ML-DFT (r2SCAN) gives As in Mo at 400 K a Gibbs energy of GB segregation of -1.30 eV.
ML-r2SCAN+rVV10 gives a neutral Na vacancy in Na3AsS3 in P213 (Na-rich) a formation energy E_f of 3.32 eV.
ML-DFT (r2SCAN) predicts that the (101) Ir5 Nb1 W4 surface in P4/mmm has a vacuum work function of 4.70 eV.
ML-DFT (r2SCAN) gives a dilute Ga solute in W in Im-3m a solution energy relative to the elemental solute of 0.75 eV.